{"formula": "R-3m Bi(01-12) on P42/mnm MgF2(101), fit 2", "xc": "ML-r²SCAN+rVV10", "remark": "this method failed a lab check", "work of interfacial separation [J m⁻²]": 0.3}
{"formula": "I-42d SiO2(001) on Pnma NdScO3(100)", "xc": "ML-r²SCAN+rVV10", "remark": "this method failed a lab check", "work of interfacial separation [J m⁻²]": 2.7}
{"formula": "hexagonal C (0001)/hexagonal ZnO (11-20) junction", "xc": "ML-r²SCAN+rVV10", "remark": "this method failed a lab check", "work of interfacial separation [J m⁻²]": 0.4}
{"formula": "tetragonal WSi2 (001)/CuAsS2 (001) [Pnma] junction", "xc": "ML-r²SCAN+rVV10", "remark": "this method failed a lab check", "work of interfacial separation [J m⁻²]": 1.5}
{"formula": "monoclinic La2SiO5 (010)/monoclinic ZrO2 (11-1) junction", "xc": "ML-r²SCAN+rVV10", "remark": "this method failed a lab check", "work of interfacial separation [J m⁻²]": 1.3}
{"formula": "tetragonal Sn (101)/orthorhombic V3B4 (001) junction", "xc": "ML-r²SCAN+rVV10", "remark": "this method failed a lab check", "work of interfacial separation [J m⁻²]": 3.2}
{"formula": "cubic BaSnO3 (100)/cubic GaSb (110) junction, fit 2", "xc": "ML-r²SCAN+rVV10", "remark": "this method failed a lab check", "work of interfacial separation [J m⁻²]": 0.9}
{"formula": "tetragonal MnPt (101)/rhombohedral YOF (0001) junction", "xc": "ML-r²SCAN+rVV10", "remark": "this method failed a lab check", "work of interfacial separation [J m⁻²]": 0.6}
{"formula": "P4/mmm CuAu(110) on F-43m BAs(100)", "xc": "ML-r²SCAN+rVV10", "remark": "this method failed a lab check", "work of interfacial separation [J m⁻²]": 2.1}
{"formula": "P-4m2 AlInP2(112) [zincblende (110)] on P63/mmc Al5C3N(0001)", "xc": "ML-r²SCAN+rVV10", "remark": "this method failed a lab check", "work of interfacial separation [J m⁻²]": 0.6}
{"formula": "cubic NaBr (100)/orthorhombic Sr3GeO (100) junction", "xc": "ML-r²SCAN+rVV10", "remark": "this method failed a lab check", "work of interfacial separation [J m⁻²]": 0.4}
{"formula": "orthorhombic NiSi (111)/tetragonal CuGaS2 (101) junction", "xc": "ML-r²SCAN+rVV10", "remark": "this method failed a lab check", "work of interfacial separation [J m⁻²]": 1.6}
{"formula": "cubic NiSi2 (110)/orthorhombic SrSn (010) junction", "xc": "ML-r²SCAN+rVV10", "remark": "this method failed a lab check", "work of interfacial separation [J m⁻²]": 1.2}
{"formula": "Fm-3m ScS(100) on Fm-3m LiF(100)", "xc": "ML-r²SCAN+rVV10", "remark": "this method failed a lab check", "work of interfacial separation [J m⁻²]": 0.3}
{"formula": "hexagonal Pd2Si (10-10)/orthorhombic Rb2P3 (111) junction", "xc": "ML-r²SCAN+rVV10", "remark": "this method failed a lab check", "work of interfacial separation [J m⁻²]": 1.0}
{"formula": "rhombohedral CaCN2 (11-20)/cubic SrF2 (111) junction", "xc": "ML-r²SCAN+rVV10", "remark": "this method failed a lab check", "work of interfacial separation [J m⁻²]": 0.7}
{"formula": "Fd-3m C(111) on Cmcm InVO4(010)", "xc": "ML-r²SCAN+rVV10", "remark": "this method failed a lab check", "work of interfacial separation [J m⁻²]": 2.4}
{"formula": "P-3m1 MgCl2(0001) on Fm-3m K2Te(110)", "xc": "ML-r²SCAN+rVV10", "remark": "this method failed a lab check", "work of interfacial separation [J m⁻²]": 0.1}
{"formula": "cubic NiAl (110)/cubic LaS (100) junction", "xc": "ML-r²SCAN+rVV10", "remark": "this method failed a lab check", "work of interfacial separation [J m⁻²]": 1.7}
{"formula": "cubic YZn (111)/orthorhombic Cu2GeTe3 (101) junction", "xc": "ML-r²SCAN+rVV10", "remark": "this method failed a lab check", "work of interfacial separation [J m⁻²]": 2.6}
{"formula": "4H SiC (0001)B/trigonal Ni2In3 (10-10) junction", "xc": "ML-r²SCAN+rVV10", "remark": "this method failed a lab check", "work of interfacial separation [J m⁻²]": 3.1}
{"formula": "Fm-3m Al(110) on Im-3m Na(110)", "xc": "ML-r²SCAN+rVV10", "remark": "this method failed a lab check", "work of interfacial separation [J m⁻²]": 1.0}
{"formula": "P63/mmc NiAs(10-10) on Fm-3m LaS(100)", "xc": "ML-r²SCAN+rVV10", "remark": "this method failed a lab check", "work of interfacial separation [J m⁻²]": 1.6}
{"formula": "orthorhombic PbZrO3 (001)/tetragonal AgIn5Se8 (001) junction", "xc": "ML-r²SCAN+rVV10", "remark": "this method failed a lab check", "work of interfacial separation [J m⁻²]": 0.7}